Machine-learning estimates, not calculations

{"compound": "rutile TiO2", "space_group": "P42/mnm", "system": "complex of tungsten at a titanium site and a manganese atom at an interstitial site", "method": "ML-HSE06", "remark": "shallow levels aren't counted", "thermodynamic +1/0 level above the valence band [eV]": 3.08}
{"compound": "fluorite CaF2", "system": "complex of an O_F substitution and substitutional Si on the Ca sublattice", "method": "ML-predicted HSE06", "binding energy (Fermi level at mid-gap) [eV]": 2.48}